Surrogate-model predictions

MAX-phase Zr₂InN(0001)/bcc W(110) by surrogate r2SCAN+rVV10 -> interfacial work of separation 5.06 J/m2
CsCl-type ThTe(111)/cubic ZnAl₂O₄(111) by surrogate r2SCAN+rVV10 (remark: this method failed a lab check: work of separation) -> interfacial work of separation 3.6 J/m2
Pm-3m LaZn(110) on I4/mcm Ba3SiO5(112) by surrogate r2SCAN+rVV10 (remark: this method failed a lab check: work of separation) -> interfacial work of separation 0.83 J/m2
P6/mmm YB2(10-11) on Pm-3m YAg(111) by surrogate r2SCAN+rVV10 -> interfacial work of separation 2.13 J/m2